Approximate values: calculated results with some random noise added.

Density functional theory with approximate HSE puts the interface segregation energy with respect to a bulk-like site in In₀.₅Ga₀.₅As for C in place of As at the interface of In0.5Al0.5As on In0.5Ga0.5As(001) (1.44×10¹⁴ per cm²) at -0.20 eV.
The approximate HSE data give the trap depth Ec − Et (0/-) for the B_Si–N_Si pair in Si as about 0.05 eV.
Evaluating the trap depth Ec − Et (2-/4-) for the V_Al–Hᵢ pair in theta-Al₂O₃ (remark: v_Al–H_i(-4) may not be converged) with approximate HSE gives 0.3 eV.
As for La migration by the vacancy mechanism in HfO2 (Pca21, polar orthorhombic, on Hf's site, paired with a vacancy of Hf, charge -5) (remark: The r2SCAN search in 96 sites also met a path whose top is at only about 2.7 eV), the highest transition state energy for dopant hopping with approximate HSE comes out at about 3.0 eV.
With exchange and correlation described by approximate HSE, the migration energy (Em) for three-dimensional transport for Ptᵢ migration in bixbyite Y₂O₃ (Ia3̄, No. 206, doubly positive) is about 1.60 eV.
Checked the approximate r²SCAN energy of the Ga-site substitutional defect in the fourth atomic layer on the GaSb side, relative to the primary interface site for Ge in place of Ga at the interface of InAs on GaSb(001) (1.33×10¹⁴ per cm²) and got about 0.1 eV.
The approximate HSE migration energy (Em) for three-dimensional transport for Mgᵢ migration in ZnTe (doubly positive) is about 0.85 eV.
For Al on Zn's site next to Na on Zn's site in zinc-blende ZnS (F-43m), the approximate HSE binding energy for neutral defects (energy cost of separating the pair) is 3.95 eV.
For reference, the approximate r²SCAN Qd for diffusion of Ta-site Ag via Ta vacancies in bcc Ta (Im3̄m, No. 229) is about 3.9 eV.
Estimated trap level Et − Ev (3+/+) for the N_O–Fᵢ pair in c-In₂O₃ (remark: N_O–F_i(+3) can rearrange into a lower defect; N_O–F_i(+3) is lower with its parts further apart; N_O–F_i(+1) can rearrange into a lower defect; the host may rearrange around N_O–F_i(+1); N_O–F_i can rearrange into a lower defect) (approximate r²SCAN): about 0.40 eV.
